Surrogate-model predictions

At the estimated HSE06 level, Be on Al's site next to interstitial F in α-Al2O3 (remark: shallow levels aren't counted) shows a CBM-referenced depth of ε(0/-1) of 6.18 eV.

At the ML-estimated HSE06 level, the nearest-neighbour pair of the Cu_i defect and substitutional Y on the Si site in α-quartz SiO2 in P3221 (remark: shallow levels aren't counted) shows a CBM-referenced depth of ε(+1/0) of 5.15 eV.

According to surrogate HSE06, a nearest-neighbor pair of an extra, interstitial lithium atom and molybdenum in place of one gallium atom in wurtzite GaN (remark: shallow levels aren't counted) has a transition level below conduction band (+1/0) of 0.17 eV.